Machine-learning estimates, not calculations

When the Lu_Hf–Nᵢ pair in baddeleyite-type hafnium dioxide is calculated with estimated HSE, the binding energy of the complex ((Lu_Hf-Nᵢ) (q = +2) from Lu_Hf (q = -1) + Nᵢ (q = +3), positive means attraction) is 1.11 eV.
We ran ML-predicted HSE on the Lu_Sc–Mg_Sc pair in cubic scandium(III) oxide and found that its binding energy of the complex ((Lu_Sc-Mg_Sc) (q = +1) from Lu_Sc (q = 0) + Mg_Sc (q = +1), positive means attraction) is 0.3 eV.
We ran ML-HSE on the Mg_Si–Feᵢ pair in zinc blende Si₀.₅Ge₀.₅ (ordered alloy phase) and found that its binding energy of the complex (EF at the CBM, positive means attraction) is 0.35 eV.
We ran ML-estimated HSE on the Ti_Hf–Liᵢ pair in monoclinic ordered Hf₀.₅Zr₀.₅O₂ (#7) (ordered alloy phase) and found that its binding energy of the complex ((Ti_Hf-Liᵢ) (q = +1) from Ti_Hf (q = 0) + Liᵢ (q = +1), positive means attraction) is 0.33 eV.
We ran ML-predicted HSE on the Ga_Zr–Vac_Zr pair in monoclinic zirconium oxide (#14) and found that its binding energy of the complex (neutral pair from neutral constituents, positive means attraction) is 1.01 eV.
We ran ML-estimated HSE on the Fe_Si–Hf_Si pair in β-silicon nitride and found that its binding energy of the complex ((Fe_Si-Hf_Si) (q = -2) from Fe_Si (q = -2) + Hf_Si (q = 0), positive means attraction) is 0.46 eV.
When the S_O–W_Zn pair in monoclinic IGZO (#10) (ordered alloy phase) is calculated with estimated HSE, the binding energy of the complex ((S_O-W_Zn) (q = +6) from S_O (q = +2) + W_Zn (q = +4), positive means attraction) is -1.69 eV.
When the Mg_Si–Vac_Si pair in α-quartz silicon dioxide is calculated with ML-predicted HSE, the binding energy of the complex ((Mg_Si-Vac_Si) (q = 0) from Mg_Si (q = 0) + Vac_Si (q = 0), positive means attraction) is 3.58 eV.
We ran surrogate HSE on the B_Ge–W_Ge pair in argutite (germanium oxide) and found that its binding energy of the complex (neutral pair from neutral constituents, positive means attraction) is 3.46 eV.
When the Sc_Al–Cuᵢ pair in rhombohedral lanthanum aluminum oxide (#167) is calculated with surrogate HSE, the binding energy of the complex ((Sc_Al-Cuᵢ) (q = +3) from Sc_Al (q = 0) + Cuᵢ (q = +3), positive means attraction) is 0.18 eV.
When the Be_Ga–Y_Ga pair in zinc blende gallium(III) arsenide (#216) is calculated with ML-predicted HSE, the binding energy of the complex (neutral pair from neutral constituents, positive means attraction) is 0.13 eV.
We ran ML-estimated HSE on the As_Y–Cu_Y pair in cubic yttrium(III) oxide and found that its binding energy of the complex ((As_Y-Cu_Y) (q = -4) from As_Y (q = -2) + Cu_Y (q = -2), positive means attraction) is -0.32 eV.